Estimated by a model fitted to DFT

Q: What does ML-estimated r2SCAN+rVV10 give for P-3m1 Ta2C(0001) on Cmcm ScGe(010)?
A: The work of separation is 3.34 J/m².

Q: What does ML-estimated r2SCAN+rVV10 give for Pm-3m VRh3(111) on Pnma Cr3C(010)?
A: The work of separation is 5.78 J/m².